Estimates, from a fitted model

For each compound: ML-estimated longitudinal sound velocity [km/s]; ML-estimated volume per atom [Å³]; ML-estimated linear thermal expansivity [10⁻⁶ K⁻¹]; ML-estimated rigidity modulus [GPa]; ML-estimated formation enthalpy per atom [eV/atom]
Ba0.2Sr0.8Ta2O6: 5.6, 13.29, 7.1, 82, -3.23
EuMg3TiN4: 7.0, 12.85, 9, 76, -1.28
ZrSiAs: 6.4, 17.81, 10, 92, -0.91
Ba0.92Ni4Sb6.5Sn5.5: 4.34, 23.2, 13, 45.6, -0.33
Li2PdCl4: 3.51, 21.2, 38, 11.6, -1.53
Si0.99Ge0.01C1.017B0.015: 11.9, 10.39, 2.6, 182, -0.33
Ga4Se3: 3.71, 23.0, 14, 25.2, -0.59
Mn1.071Au0.01Ag0.01Zn0.009Te: 3.56, 26.3, 11, 19.2, -0.52
Cu0.85Ag0.15InTe2: 3.47, 30.0, 9, 18.7, -0.32
Sr2Ca2BeZnSb4: 3.99, 28.4, 15, 24.5, -0.85
Rb2Al2SnTe5: 2.61, 35.4, 25, 10.7, -0.78